Estimated by a model fitted to DFT

Crystal  Space group  System  Functional  Migration barrier [eV]
β-gallium(III) oxide  C2/m  Cr diffusing interstitially, q = +1  ML-estimated HSE06  0.34
ordered zinc-blende SiGe  F4̄3m  Ru diffusing interstitially, q = +1  estimated HSE06  0.97
hexagonal lanthana  P3̄m1  As diffusing interstitially, q = +5  ML-predicted HSE06  1.97
bulk 2H-tungsten diselenide  P6₃/mmc  Ca diffusing interstitially, q = +2  ML-predicted HSE06  1.41
ordered zinc-blende InGaAs₂  P4̄m2  Co diffusing interstitially, q = 0  ML-r2SCAN  0.18
SiC  F-43m  Sc migration by the vacancy mechanism, 3C, on C's site, paired with a vacancy of C, charge +3  ML-HSE06  5.63
BAs  F-43m  Y migration by the vacancy mechanism, zinc-blende, on B's site, paired with a vacancy of B, charge +1  ML-r2SCAN  4.25
fluorite-type cobalt disilicide  Fm3̄m  diffusion of Co-site Cr via Co vacancies  ML-predicted r2SCAN  2.57
TiO2  P42/mnm  Fe migration by the interstitial mechanism, rutile, charge 0  surrogate HSE06  0.7
zinc-blende gallium antimonide  F4̄3m  Mo diffusing interstitially, q = +1  estimated HSE06  1.08
zinc-blende boron nitride  F4̄3m  Cr diffusing interstitially, q = +3  ML-predicted r2SCAN  2.58
monoclinic zirconium dioxide  P2₁/c  Cd diffusing interstitially, q = 0  ML-predicted r2SCAN  2.04